Predictions of a model fitted to DFT for known or invented materials

According to ML-r²SCAN+rVV10, non-crystalline S-Ga (23 at.% Ga, balance S) (remark: a learned potential made the glass) has a formation energy per atom (E_form) of -0.29 eV atom⁻¹.
At the ML-r2SCAN level, Ga1 In2 Mg1 Sb1 (No. 123) shows an E_form of 0.00 eV atom⁻¹.
At the ML-r²SCAN+rVV10 level, 1L-SnO in contact with In(101) shows an energy per unit area to separate the interface into unrelaxed slabs of 0.37 J/m2.
At the ML-r2SCAN level, the (01-13) surface plane of Bi2 La3 Se1 (No. 164) shows a work function φ of 3.09 eV.
According to ML-r²SCAN+rVV10, O7 Pb1 Sr1 V2 (No. 14) has a K_0 of 59 GPa.
According to ML-r2SCAN, dilute-limit Bi incorporation in Re (rhenium) (No. 194) has a heat of solution ΔH_sol from the pure element of 3.45 eV.
According to ML-r²SCAN+rVV10 with HSE06 band edges, monolayer Sb2Te3 on ZrTe2 (remark: this method failed a lab check) has a Schottky barrier Φ_n of 0.42 eV.
According to ML-r²SCAN+rVV10, the (101) surface plane of In1 Sb1 Te3 (No. 62) (from the bulk band edges) has an ionisation energy of 5.00 eV.
At the ML-r2SCAN level, Mn2PtAl (I-4m2) shows a plasma frequency of 3.04 eV.
According to ML-r²SCAN+rVV10, K2HgPt(CN)6·2H2O (No. 14) has an effective mass (holes) of 1.30 m_0.
At the ML-HSE06 level, FePdPt6 (P4/mmm) shows a predicted band gap of 0.00 eV.
At the ML-r2SCAN level, the (101) surface of YZrRh (Pnma) shows a work function φ of 3.17 eV.
At the ML-r2SCAN level, the crystalline Hf3ZrC4/a-Al2O3 interface, with 2 interfacial O atoms per nm² (remark: a learned potential made the glass) shows a work per unit area to separate the interface without relaxation of 3.30 J/m2.
According to ML-r2SCAN, V3CrMn2 (P4/mmm) has an E_form of -0.14 eV atom⁻¹.
According to ML-r2SCAN, C14H19NO (No. 4) (temperature: 300) has an average lattice thermal conductivity κ_L at room temperature without isotope scattering (Boltzmann transport equation, r2SCAN) of 1.37 W m⁻¹ K⁻¹.
According to ML-RPBE, the (010) surface plane of Mg1 Ni1 Sn8 (No. 21) has an energy of carbon adsorption with the revised Perdew–Burke–Ernzerhof (RPBE) functional of 4.04 eV.
At the ML-r2SCAN level, Co1 Ga2 Mn1 Rh2 Ti2 (No. 115) shows a plasma frequency of 2.44 eV.
At the ML-r²SCAN+rVV10 level, C9H20LiN3O2Se (P-1) shows an electron effective mass m* of 5.5 m_0.
At the ML-HSE06 level, Ni8 O9 Pt2 S3 (No. 1) shows an ε_∞ of 6.37.
According to ML-r2SCAN, the Al host with C solute at T = 500 K has a Gibbs free energy of grain boundary segregation of -0.49 eV.
According to ML-r2SCAN, B1 Ni6 P1 Pt2 (No. 189) has a plasma frequency of 3.54 eV.
At the ML-r²SCAN+U level, Al1 As1 Ca1 O5 (No. 2) shows a modulus of rigidity (G) of 67 GPa.
At the ML-HSE06 level, Ge14H13BrN2OMg (P-1) shows a predicted band gap of 1.87 eV.
According to an ML model of the study of a defect (r²SCAN+rVV10, against HSE06's band edges), the point defect Cu_i in ordered Hg0.75Cd0.25Te (No. 215) (remark: further charges may be stable) has a ΔE_f of the defect at midgap under optimal growth conditions for its formation of 0.40 eV.
According to ML-r2SCAN, Nb4 Ni1 Rh5 (No. 2) has an E_form of -0.43 eV atom⁻¹.
At the ML-r²SCAN+rVV10 level, CsF(100)/rhombohedral InSe(0001) (remark: this method failed a lab check) shows a work of separation W_sep of 0.20 J/m2.
At the ML-r²SCAN+rVV10 and HSE06 level, CaCl2 (calcium dichloride) (No. 62) shows a low-frequency dielectric constant of 7.1.
According to ML-r²SCAN+rVV10, O8 Se1 V2 (No. 62) has a predicted band gap of 1.99 eV.
At the ML-r²SCAN+D3 level, amorphous Sb24As16Se60 (remark: a learned potential made the glass) shows a formation energy per atom (ΔE_f) of -0.10 eV atom⁻¹.
According to ML-r²SCAN+rVV10 with HSE06 band edges, Pm-3m RbAu(100) on I-42d ZnSnAs2(100) has a valence band discontinuity ΔE_v (positive if higher in RbAu) of -0.15 eV.
According to ML-r²SCAN+U, Cr1 Fe9 N1 O17 Ta2 (No. 115) has a predicted band gap of 0.66 eV.
According to ML-r2SCAN, amorphous Y69Pb31 oxide (remark: a learned potential made the glass) has a static dielectric constant ε_0 of 19.6.